These calculated values have been blurred a little, so none is exact.

Note that the approximate DFT-r2SCAN lowest total energy found for defects 4.0 Å apart minus that of the nearest pair in the -1 charge state for the tantalum–carbon complex (TaHf–CO) in Hf1 O2 (Pca21) is about 0.91 eV.
[approximate DFT-r2SCAN] The lowest total energy found for defects 4.4 Å apart minus that of the nearest pair in the +3 charge state for S on C's site next to vanadium (V, which isn't a vacancy) on Si's site in 4H-SiC (P63mc) is about 0.7 eV.
In the approximate DFT-r2SCAN description of the lanthanum–carbon complex (LaZr–CO) in monoclinic ZrO2 (P21/c), the lowest total energy found for defects 4.52 Å apart minus that of the nearest pair in the -3 charge state is about -0.23 eV.
For a system consisting of the magnesium–fluorine complex (MgHf–FO) in ordered Hf0.5Zr0.5O2 (Pc, chemically ordered alloy), the approximate DFT-r2SCAN lowest total energy found for defects 4.81 Å apart minus that of the nearest pair in the -1 charge state is about 0.69 eV.
According to approximate DFT-r2SCAN, the lowest total energy found for defects 2.95 Å apart minus that of the nearest pair in the 0 charge state for the tin–germanium complex (SnC–GeC) in cubic diamond (C) (remark: Ge_C–Sn_C(0) may not be converged) equals -3.94 eV.
The approximate DFT-r2SCAN functional places the lowest total energy found for defects 4.68 Å apart minus that of the nearest pair in the -2 charge state for Al on Si's site next to La on Zr's site in ZrSiO4 (I41/amd) at about -0.18 eV.
Note that the approximate DFT-r2SCAN lowest total energy found for defects 3.73 Å apart minus that of the nearest pair in the -3 charge state for the vacancy–fluorine complex (VHf–FO) in monoclinic HfO2 is about 1.19 eV.
Turning to B on Si's site next to In on Si's site in diamond cubic Si (Fd-3m), the approximate DFT-r2SCAN lowest total energy found for defects 4.52 Å apart minus that of the nearest pair in the -2 charge state amounts to 0.1 eV.
The approximate DFT-r2SCAN functional places the lowest total energy found for defects 4.7 Å apart minus that of the nearest pair in the +2 charge state for the tellurium–tin complex (TeAs–SnGa) in ZB GaAs at -0.27 eV.
Applied to the titanium–chlorine complex (TiSi–ClC) in 4H-SiC (P63mc), approximate DFT-r2SCAN gives the lowest total energy found for defects 4.4 Å apart minus that of the nearest pair in the +3 charge state as 1.1 eV.
For the germanium–carbon complex (GeSi–CN) in beta-Si3N4, we find the approximate DFT-r2SCAN lowest total energy found for defects 3.38 Å apart minus that of the nearest pair in the -1 charge state to be 0.13 eV.
Approximate DFT-r2SCAN | the fluorine–aluminum complex (FO–AlMg) in rock-salt MgO | lowest total energy found for defects 3.64 Å apart minus that of the nearest pair in the +2 charge state | about -0.12 eV
The short answer is that the approximate DFT-r2SCAN lowest total energy found for defects 4.54 Å apart minus that of the nearest pair in the +3 charge state for the germanium–fluorine complex (GeGa–FN) in alpha-GaN is -1.08 eV.
The approximate DFT-r2SCAN prediction for the lowest total energy found for defects 3.23 Å apart minus that of the nearest pair in the 0 charge state of the nitrogen–aluminum complex (NO–AlZn) in zincite (ZnO) is 0.25 eV.
